Estimates, from a fitted model

For each compound: ML-estimated bandgap [eV]; ML-estimated formation energy [eV/atom]
cubic CaCe₂S₂.₄O₁.₆ (I4̄3d, No. 220): 2.20 -3.03
I6K2Mo: 1.18 -0.89
Zn₅Cd₂Si₃Ag₆S₁₆: 2.82 -0.70
Ba₁.₀₁Sr₀.₉₉ZnWO₆: 3.58 -2.72
SrBa₂Sb₂: 1.38 -1.17
Cs0.5K0.5BiSe2: 0.91 -0.78
BMnPO₅: 5.88 -2.54
Rb₄Zr₄GeSe₁₂: 1.31 -1.43
Sn₀.₉₅Ge₀.₀₅Se: 0.85 -0.44
PC2: 2.35 0.37
Zn₅N₁₂: 3.65 0.29
Cs₀.₂₅Rb₀.₇₅LaS₂: 3.76 -2.13
LaGaFe₂O₆: 2.10 -2.41
AsBrCrN₄Sc: 1.62 -0.68
CuGa0.91In0.09S2 (I-42d): 2.35 -0.73
orthorhombic Al₀.₈₆Ga₃.₁₄Y₂O₉ (Pbam, No. 55): 5.19 -3.02
HoAgTe₁.₉₄Rh₀.₀₆: 1.11 -1.00
Al0.45Zn0.4Sb0.6Te0.55: 1.29 -0.36
KTb₉(Zn₂Se₉)₂: 1.94 -1.76
CsSnAgTe3: 0.72 -0.52
CuMgCrTe₃: 0.44 -0.52
Gd0.85Nd0.15ScS3: 1.99 -2.27
orthorhombic Ba₄ScSbO₈ (Cmmm, No. 65): 4.01 -3.03
SrHf₀.₂₆Ti₀.₇₄O₃: 3.29 -3.52